Estimated by a model fitted to DFT

{"compound": "P-6m2 WC(10-11) on P63mc ZnO(11-20)", "method": "ML-estimated r2SCAN+rVV10", "remark": "this method failed a lab check: work of separation", "interface separation energy [J m-2]": 3.1}
{"compound": "Ta5N6(0001) [P63/mcm]/VRh3(111) [Pm-3m] stack", "method": "ML-estimated r2SCAN+rVV10", "interface separation energy [J m-2]": 3.2}
{"compound": "TaSi2(0001) [P6422]/ZrB2(0001) [P6/mmm] stack", "method": "ML-estimated r2SCAN+rVV10", "interface separation energy [J m-2]": 4.9}
{"compound": "Pt(110) [Fm-3m]/W(100) [Im-3m] stack", "method": "ML-estimated r2SCAN+rVV10", "interface separation energy [J m-2]": 6.3}
{"compound": "Ce(111) on RuO2(110) (rutile structure)", "method": "ML-estimated r2SCAN+rVV10", "remark": "this method has passed no lab check, and failed one on pairs that react", "work of interfacial separation per unit area [J m-2]": 5.1}
{"compound": "P-3m1 TiTe2(0001) on P63/mmc Ru(10-11)", "method": "ML-estimated r2SCAN+rVV10", "interface separation energy [J m-2]": 1.9}
{"compound": "P6422 TaSi2(10-10) on F-43m CdTe(100)", "method": "ML-estimated r2SCAN+rVV10", "remark": "this method failed a lab check: work of separation", "interface separation energy [J m-2]": 1.3}
{"compound": "LaPd3(111) [Pm-3m]/ZrTe(10-11) [P-6m2] stack", "method": "ML-estimated r2SCAN+rVV10", "interface separation energy [J m-2]": 2.4}
{"compound": "Ag(100) [Fm-3m]/K3As(10-10) [P63/mmc] stack", "method": "ML-estimated r2SCAN+rVV10", "remark": "this method failed a lab check: work of separation", "interface separation energy [J m-2]": 0.6}
{"compound": "NiAl(110) [Pm-3m]/FeB(001) [Pnma] stack", "method": "ML-estimated r2SCAN+rVV10", "interface separation energy [J m-2]": 2.9}
{"compound": "CuPd(110) on Al-ended AlB2(0001) (aluminium diboride structure)", "method": "ML-estimated r2SCAN+rVV10", "remark": "this method has passed no lab check, and failed one on pairs that react", "work of interfacial separation per unit area [J m-2]": 4.1}
{"compound": "Ca(100) [Fm-3m]/GaP(100) [F-43m] stack", "method": "ML-estimated r2SCAN+rVV10", "remark": "this method failed a lab check: work of separation", "interface separation energy [J m-2]": 3.4}
{"compound": "Ti5Si3(10-11) [P63/mcm]/CoB(210) [Pnma] stack", "method": "ML-estimated r2SCAN+rVV10", "interface separation energy [J m-2]": 4.1}
{"compound": "WP2(021) [Cmc21]/Bi(0001) [R-3m] stack", "method": "ML-estimated r2SCAN+rVV10", "interface separation energy [J m-2]": 0.7}
{"compound": "InTaO4(010) [P2/c]/V2O5(001) [P21/m] stack", "method": "ML-estimated r2SCAN+rVV10", "interface separation energy [J m-2]": 0.2}
{"compound": "P4132 Ta3Al2C(100) on Immm Ti3B4(001)", "method": "ML-estimated r2SCAN+rVV10", "interface separation energy [J m-2]": 4.8}